Surrogate-model predictions

[ML-r2SCAN+rVV10] Pnma Ni2Si(101) on Fm-3m Ir(100): work of separation = 5.06 J m⁻²
[ML-r2SCAN+rVV10] hexagonal niobium diboride (10-11)/orthorhombic lanthanum yttrium oxide (001) interface (remark: this method failed a lab check: work of separation): work of separation = 1.6 J m⁻²